Estimates, from a fitted model

For each compound: ML-estimated hardness [gigapascals]; ML-estimated Debye temperature [kelvins]; ML-estimated energy of formation [eV/atom]; ML-estimated room-temperature thermal conductivity [W/(m K)]
ZrMnO₃: 6.7 522 -3.1 3.90
C₅HfTaTiVZr: 28.3 602 -0.9 14.8
TaB₀.₂₅P₀.₇₅: 13.4 437 -0.9 23.5
TaTiZrVNiC₅: 18.3 617 -0.62 13.5
Ti₁.₁₈Al₀.₈₂: 6.5 496 -0.37 18.6
Gd3Ga5S12: 3.65 295 -1.5 1.46
Pt₂.₅₈₉Ir₀.₀₁₂Fe₀.₄₁Ni₀.₉₆₂Cu₀.₀₂₇: 2.90 283 -0.14 33.9
KTi3F13: 2.63 307 -3.5 1.63